* hexagonal Er3Li8Na3O10 (P63/m, No. 176): ML-r2SCAN meta-GGA K0 92 GPa
* orthorhombic calcium thiogallate (010) (Cccm, No. 66): ML-r2SCAN meta-GGA surface formation energy 0.43 J/m2
* GaAs/GaSb interface, pseudomorphic on GaSb(001): ML-HSE06+SOC (remark: this method failed a lab check) conduction band offset ΔEc (positive if lower in GaAs) 0.76 eV
* ZrSiS/ML ZrNCl contact: ML-r2SCAN+rVV10 unrelaxed work of separation W_sep 0.24 J/m2
* LaAl (Cmcm), (001) surface: ML-r2SCAN meta-GGA work function 3.36 eV
* Al2Co3Si3O12 garnet: ML-r2SCAN+U, with HSE06's ε∞ low-frequency dielectric constant 17.5
* monoclinic Ga4SiO8 (C2/m, No. 12), Cl_O center: ML-HSE06 hybrid DFT (remark: further charges may be stable) (0/+) defect level above the top of the valence band 4.04 eV
* hexagonal NbYN2 (P63/mmc, No. 194), absolute temperature 300 K: ML-r2SCAN meta-GGA κL (isotopically pure) 81 W/mK
* orthorhombic CuCd3O4 (Pmn21, No. 31): ML-HSE06 hybrid DFT electronic dielectric constant 4.96
* a-YSrON (25.4 at.% Y, 23.5 at.% Sr, 30.2 at.% O and 21 at.% N): ML-r2SCAN+rVV10 (remark: a learned potential made the glass) ΔEf -2.42 eV atom⁻¹
* triclinic MgCa4Sr7I8O8 (P1, No. 1): ML-r2SCAN+rVV10 estimated energy band gap 3.90 eV
* monoclinic Si4Rh3Pd (Pm, No. 6): ML-r2SCAN meta-GGA shear modulus 89 GPa
* InGaAs (18.75% In)/AlGaAs (87.5% Al) interface, pseudomorphic on GaAs(001): ML-HSE06+SOC (remark: this method failed a lab check) valence band offset ΔEv (positive if lower in Al0.875Ga0.125As) 0.59 eV
* Ni2HfZrS6 (P312): ML-r2SCAN meta-GGA ε∞ (r2SCAN) 11.4
* Fe-P-Si amorphous alloy (18 at.% P and 14 at.% Si, balance Fe): ML-r2SCAN meta-GGA (remark: a learned potential made the glass) density (d) 6.73 g/cm^3
* trigonal ZrHf5O6 (10-10) (P-3m1, No. 164): an ML model of the study of adsorption in HSE06+D4 (starting from r2SCAN's structures) ΔE_ads(CO) at the HSE06-D4 level -2.89 eV
* tetragonal Te3P2C3 (P-4, No. 81): ML-r2SCAN+rVV10 estimated energy band gap 0.38 eV
* hexagonal Na2Ba (10-11) (P63/mmc, No. 194): ML-r2SCAN+rVV10 surface formation energy 0.32 J/m2
* cubic Ga13CdCs4As7P4 (I-43m, No. 217): ML-r2SCAN meta-GGA shear modulus 44.0 GPa
* Ag2NO3F (C2/c): ML-r2SCAN meta-GGA E_form -0.49 eV atom⁻¹
* interface between Li(110) and Ga-ended Ti2GaC(0001): ML-r2SCAN+rVV10 (remark: this method failed a lab check) work of separation 2.06 J/m2
* a-LaSiON (33.2 at.% La, 7.8 at.% Si, 46 at.% O and 13 at.% N): ML-r2SCAN meta-GGA (remark: a learned potential made the glass) static dielectric constant 24.7
* interface between crystalline Pd and HfO2: ML-r2SCAN meta-GGA (remark: a learned potential made the glass) unrelaxed work of separation 1.11 J/m2
* GaAsSb (93.75% Sb)/AlAsSb (75% Sb) interface, pseudomorphic on In0.25Al0.75Sb(001): ML-HSE06+SOC (remark: this method failed a lab check) conduction band offset ΔEc (positive if lower in GaAs0.0625Sb0.9375) 0.47 eV